Machine-learning estimates, not calculations

At the estimated HSE06 level, the lithium–niobium complex (LiGa–NbGa) in GaAs shows a binding energy (positive if they attract) (between neutral defects) of 2.01 eV.

According to ML-predicted HSE06, the cobalt–platinum complex (CoC–PtC) in 4H-SiC has a binding energy (positive if they attract) (Co_C(-1) + Pt_C(-1) → Co_C–Pt_C(-2)) of 0.58 eV.

At the surrogate HSE06 level, Ti on Zr's site next to interstitial N in monoclinic ZrO2 in P21/c shows a binding energy (positive if they attract) (Ti_Zr(0) + N_i(-1) → Ti_Zr–N_i(-1)) of 0.41 eV.

At the estimated HSE06 level, Sn on Ga's site next to Ti on Ga's site in wurtzite GaN in P63mc shows a binding energy (positive if they attract) (between neutral defects) of 0.05 eV.

According to ML-HSE06, the gallium–nickel complex (Ga(Al)–Niᵢ) in sapphire (Al₂O₃) has a binding energy (positive if they attract) (Ga_Al(-2) + Ni_i(0) → Ga_Al–Ni_i(-2)) of 1.02 eV.

At the surrogate HSE06 level, the lutetium–rhenium complex (LuZr–ReHf) in HfZrO₄ in Pc (compositionally ordered alloy) shows a binding energy (positive if they attract) (between neutral defects) of 3.39 eV.

According to ML-estimated HSE06, the beryllium–beryllium complex (Be(In)–Beᵢ) in cubic In₂O₃ has a binding energy (positive if they attract) (between neutral defects) of 3.25 eV.

According to surrogate HSE06, the gallium–sodium complex (Ga(Sr)–Naᵢ) in tetragonal SrTiO₃ has a binding energy (positive if they attract) (Fermi level at the host's own trapped hole's level) of 0.27 eV.

At the surrogate HSE06 level, Sb on Ge's site next to interstitial Na in diamond-cubic Ge in Fd-3m shows a binding energy (positive if they attract) (Sb_Ge(+1) + Na_i(+1) → Sb_Ge–Na_i(+2)) of -0.29 eV.

At the ML-HSE06 level, the tellurium–chlorine complex (Te(C)–Clᵢ) in cubic diamond (C) shows a binding energy (positive if they attract) (Te_C(+1) + Cl_i(0) → Te_C–Cl_i(+1)) of 2.13 eV.

At the ML-HSE06 level, the gallium–carbon complex (Ga(Zn)–Cᵢ) in ZnO shows a binding energy (positive if they attract) (Ga_Zn(+1) + C_i(+1) → Ga_Zn–C_i(+2)) of -0.62 eV.

According to surrogate HSE06, Cl on O's site next to F on O's site in anatase TiO2 in I41/amd has a binding energy (positive if they attract) (Cl_O(+3) + F_O(+1) → Cl_O–F_O(+4)) of -0.15 eV.

At the estimated HSE06 level, Lu on Si's site next to Zn on Si's site in α-quartz SiO2 in P3221 shows a binding energy (positive if they attract) (between neutral defects) of 1.9 eV.

At the ML-estimated HSE06 level, the tin–zinc complex (SnAl–ZnAl) in AlN shows a binding energy (positive if they attract) (between neutral defects) of 4.39 eV.

According to ML-estimated HSE06, the copper–copper complex (Cuᵢ–Cuᵢ) in monoclinic HfO₂ has a binding energy (positive if they attract) (Cu_i(+2) + Cu_i(+2) → Cu_i–Cu_i(+4)) of -0.65 eV.

According to estimated HSE06, C on Ga's site next to Si on Ga's site in zinc-blende GaP in F-43m has a binding energy (positive if they attract) (C_Ga(+1) + Si_Ga(+1) → C_Ga–Si_Ga(+2)) of -0.26 eV.